Output of a DFT surrogate for possibly hypothetical materials (not calculations):

[ML-r2SCAN+rVV10] YTe3 (2L) (remark: this method failed a lab check): work of adhesion = 0.380 J m-2
[ML-r2SCAN+rVV10] HgBi2Te4 (2L) (remark: this method failed a lab check): work of adhesion = 0.327 J m-2
[ML-r2SCAN+rVV10] Mn2BiTe2 (2L) (remark: this method failed a lab check): work of adhesion = 0.408 J m-2
[ML-r2SCAN+rVV10] Hf2PdS6 (2L) (remark: this method failed a lab check): work of adhesion = 0.297 J m-2
[ML-r2SCAN+rVV10] bilayer IO3F (remark: this method failed a lab check): work of adhesion = 0.410 J m-2
[ML-r2SCAN+rVV10] HfNBr bilayer (space group No. 59) (remark: this method failed a lab check): work of adhesion = 0.254 J m-2
[ML-r2SCAN+rVV10] bilayer HBr (remark: this method failed a lab check): work of adhesion = 0.178 J m-2
[ML-r2SCAN+rVV10] MnHS (2L) (remark: this method failed a lab check): work of adhesion = 0.403 J m-2
[ML-r2SCAN+rVV10] SnCoTe4 (2L) (remark: this method failed a lab check): work of adhesion = 0.512 J m-2
[ML-r2SCAN+rVV10] NiTe3 (2L) (remark: this method failed a lab check): work of adhesion = 0.532 J m-2
[ML-r2SCAN+rVV10] NbNSe (2L) (remark: this method failed a lab check): work of adhesion = 0.331 J m-2
[ML-r2SCAN+rVV10] bilayer TaBiTe4 (remark: this method failed a lab check): work of adhesion = 0.325 J m-2
[ML-r2SCAN+rVV10] bilayer MnGa2Se4 (remark: this method failed a lab check): work of adhesion = 0.268 J m-2
[ML-r2SCAN+rVV10] GaCl2 (2L) (remark: this method failed a lab check): work of adhesion = 0.185 J m-2
[ML-r2SCAN+rVV10] ZrBi2 (2L) (remark: this method failed a lab check): work of adhesion = 0.425 J m-2
[ML-r2SCAN+rVV10] Mg2Ga2Se5 (2L) (remark: this method failed a lab check): work of adhesion = 0.250 J m-2